Estimates, from a fitted model

Columns: ML-estimated characteristic Debye temperature [K]; ML-estimated thermal conductivity [W/(m K)]; ML-estimated T_m [K]
LaGaPd 202 9 1336
Yb0.94Fe4Sb11.9493Sn0.1207 287 1.5 1144
Na1 Ni2 Sb2 218 20 1102
WPRh 362 10 1885
Lu₀.₉MnCo₀.₁Si 339 3.1 1732
ZrTi2 305 16 1720
BaMg2Fe 207 4.1 848
Na₀.₂₃Zn₀.₇₇Cu₃Ru₄O₁₂ 502 6.4 1420
Co2 Er4 Ge4 In1 294 2.6 1594
Dy2 Nd1 Rh2 177 15 1395
Gd₀.₉₈Sc₀.₃₂₄Al₀.₄₈₆Te₁.₂₁ 216 1.1 1697
Ca1 Cu1 Sn1 290 31 1236
MgTi0.3Ge0.7O3 661 3.6 1678
Ni₀.₈₅Ta₀.₀₈V₁.₉₂Se₄ 272 2.5 1329
Hf5BAs3 317 10 2454
As1 Pt1 Sb1 326 10 1513
Si1 Te4 Y5 238 11 2184
ErCrH4 451 4.6 1240
hexagonal Ag1 S2 Si1 [P6₃/mmc] 234 1.0 975
Ba₀.₈₅Ir₃.₂Rh₀.₈As₁₂ 315 4.3 1579
Y4SiO3 474 16 2489
tetragonal O4 Sc1 Sr2 [I4₁/acd] 441 2.3 1972
Ce2 Fe2 O7 467 6.4 1938
TiNbTaAl3 423 19 1896
NiInS [P213] 301 14 1126
As₁.₅P₀.₅Te₃ 179 0.9 658
Ca1 Ga4 Mn1 P2 321 5.0 1087
Cs3 Nb2 Nd1 O17 W3 302 1.1 1561
Na2Ti2Ru2O [I4/mmm] 312 7.0 1379
Hf1 Nb1 Te1 227 10 2134
As4 Cs1 Eu1 Mg4 249 2.4 1567
H1 Hg1 113 10 349